Zr₆FeAl₂/GaN (0001̄) contact
functional: ML-r²SCAN with HSE06 band edges
remark: this method failed a lab check
electron barrier: 0.43 eV

Br6 Co1 Zr1 (space group R3̄, rhombohedral), neutral missing Co atom (v_Co), Co-rich
functional: ML-r²SCAN+U
formation energy: 3.49 eV